{"compound": "Ca3Cu2", "space_group": "#164", "method": "ML-DFT (r2SCAN)", "absorption of a small sphere in water (400 to 700 nm) [μm²/μm³]": 52}